Estimated by a model fitted to DFT

Compound & Functional & Remark & Result \\
\hline
hexagonal YCu₅(0001)/cubic TmTl(111) junction & ML-estimated r2SCAN+rVV10 & - & interface separation energy 2.6 J/m2 \\
I4/mcm Fe2B(101) on R-3m RbTbSe2(10-11) & ML-estimated r2SCAN+rVV10 & this method failed a lab check: work of separation & interface separation energy 0.9 J/m2 \\
Sc(0001) on MoSi2(101) (molybdenum disilicide structure) & ML-estimated r2SCAN+rVV10 & this method has passed no lab check, and failed one on pairs that react & work of interfacial separation per unit area 4 J/m2 \\
tetragonal Sn(100)/cubic BaNbO₃(110) junction & ML-estimated r2SCAN+rVV10 & - & interface separation energy 0.9 J/m2 \\
La(111) deposited on W-terminated W₂B(001) & ML-estimated r2SCAN+rVV10 & this method has passed no lab check, and failed one on pairs that react & work of interfacial separation per unit area 3.2 J/m2 \\
tetragonal CuPN₂(110)/rhombohedral SnSb₂Te₄(0001) junction & ML-estimated r2SCAN+rVV10 & - & interface separation energy 0.5 J/m2 \\
Pt(001) deposited on MgB₂(10−11) & ML-estimated r2SCAN+rVV10 & this method has passed no lab check, and failed one on pairs that react & work of interfacial separation per unit area 4.2 J/m2 \\
Pt(001) deposited on PtSi(111) & ML-estimated r2SCAN+rVV10 & this method has passed no lab check, and failed one on pairs that react & work of interfacial separation per unit area 3.9 J/m2 \\
cubic PaN(111)/cubic Cu(110) junction & ML-estimated r2SCAN+rVV10 & - & interface separation energy 3.3 J/m2 \\
monoclinic Cu₂GeSe₃(010)/trigonal Si₃N₄(10-10) junction & ML-estimated r2SCAN+rVV10 & - & interface separation energy 1.2 J/m2 \\
Fm-3m HoN(100) on P63mc CdS(11-20) & ML-estimated r2SCAN+rVV10 & - & interface separation energy 0.8 J/m2 \\
trigonal Sc₂C(0001)/orthorhombic ScSi(010) junction & ML-estimated r2SCAN+rVV10 & - & interface separation energy 1.9 J/m2 \\